Crystal & Symmetry & Functional & Intraband plasma frequency [eV] \\
\hline
MgGa2Si4 (magnesium gallium silicide) & C2/m & ML-r2SCAN & 3.2 \\
MoMnGe2 (molybdenum manganese germanide) & P4/mmm & ML-r2SCAN & 4.1 \\
Gd4Y3Cu2Ag2 & Pmmm & ML-r2SCAN & 2.4 \\
intermetallic PtGa5 & I4/mcm & ML-r2SCAN & 4.4 \\
intermetallic Ba2PdCu3 & Cc & ML-r2SCAN & 2.9 \\
intermetallic Sc3Ag2In4 & C2/m & ML-r2SCAN & 3.4 \\
intermetallic RhIr5 & I4/mmm & ML-r2SCAN & 9.1 \\
YLa4Si (yttrium lanthanum silicide) & Cmmm & ML-r2SCAN & 2.6 \\
Ca2YMgSe4 (calcium yttrium magnesium selenide) & P2/m & ML-r2SCAN & 3.3 \\
Ba2Ca4GeAl3 & P-4m2 & ML-r2SCAN & 2.5 \\
intermetallic Fe3Ni2Ir & Cmmm & ML-r2SCAN & 4.9 \\
Ce4 S1 Sb3 & P4/n & ML-r2SCAN+rVV10 & 1.4 \\
intermetallic Ta3Al3V11Fe4 & Fmmm & ML-r2SCAN & 2.2 \\
Sm6GeU2Se3 & C2/m & ML-r2SCAN+rVV10 & 1.7 \\
Ca3Ga3Si (calcium gallium silicide) & C2/m & ML-r2SCAN & 2.7 \\
intermetallic VPt5 & Cmmm & ML-r2SCAN & 4.4 \\